Estimates, from a fitted model

For each compound: ML-estimated elastic constant C12 [gigapascals]; ML-estimated melting point [K]
ordered Ge0.5Si0.5Se2 (I41/amd, tetragonal), 4.07 980
AlNa, 22.1 770
Ag0.57Ge0.43, 63 730
NiWF6, 7.2 930
Ni0.23Eu0.77, 15.4 860
CoH3, 49.5 730
Ta0.46W0.54, 188 3300
ReGe2Rh2, 142 1500